Provenance: each value below was estimated by a machine-learned model emulating the named method, and none was calculated or measured. Some random noise has been added.

Estimated r2SCAN puts the work of separation (relaxed separated slabs minus the joined interface, per unit area, with the impurity on its preferred side) for an overlayer of Nb(110) on β-YF3-type YF3(010) with 6.0 atoms/nm² of C at the buried interface (remark: not checked against measurements) at 0.68 J/m2.
Here the separation energy per unit area (after relaxation, impurity kept on the side that minimizes the energy) for the interface between Pd(001) and Si3N4(0001) (β-silicon nitride structure) containing S at 8.0 atoms per nm² (remark: not checked against measurements) is given by estimated r2SCAN as 0.2 J/m².
Going by estimated r2SCAN+rVV10, the work of separation after relaxation for HfO2(110) (polar orthorhombic hafnia structure) coated with TiAl(101), with B at 3/4 monolayer coverage at the boundary (remark: this method failed a lab check: a work of adhesion's change between two substrates) should be 1.83 J/m².
The short answer is that the estimated r2SCAN relaxed work of separation for the interface between Al(111) and TaB(111) (CrB structure) containing Cr at an areal density of 9.2 nm^-2 (remark: not checked against measurements) is 4.10 J/m2.
The entry for AgMg(110)/wurtzite-type GaN(10-10) with an amount of O equivalent to 1 ML between film and substrate (remark: not checked against measurements) records the estimated r2SCAN relaxed work of separation (impurity left on the energetically preferred surface) as 0.26 J/m2.
The work of separation (relaxed, with the impurity staying on whichever surface gives the lower energy) for Cr(110) on NaF(001) (rock salt structure) with B impurities at 1.1e15 cm⁻² trapped beneath the film (remark: this method failed a lab check: a work of adhesion's change between two substrates), according to estimated r2SCAN+rVV10, is 0.67 J/m2.
Going by estimated r2SCAN, the relaxed adhesion energy (work per area to split the interface, minimized over which surface keeps the impurity) for the Ni(111)-on-rhombohedral trifluoride-type AlF3(11-20) interface carrying 13.0 atoms of O per square nanometre (remark: not checked against measurements) should be about 0.60 J/m2.
The estimated r2SCAN result for the relaxed work of separation of the Cu(111)/rutile-type SnO2(101) stack with a sheet density of 4.9e14 O atoms per cm² between the layers (remark: not checked against measurements) is 1.7 J/m2.
With estimated r2SCAN+rVV10, the interfacial work of separation for the Ir(111)/baddeleyite-type ZrO2(-111) stack with 2.3 atoms of Mn per square nanometre between the layers (remark: this method failed a lab check: a work of adhesion's change between two substrates) is 1.5 J/m2.
Modelling the RuAl(110)/Sr-ended orthorhombic perovskite-type SrZrO3(101) boundary decorated with 13.4 atoms/nm² of Cl (remark: not checked against measurements) with estimated r2SCAN, one finds that the work of adhesion (energy per area to part the interface into relaxed surfaces, leaving the impurity where the energy is lower) is 0.71 J/m2.
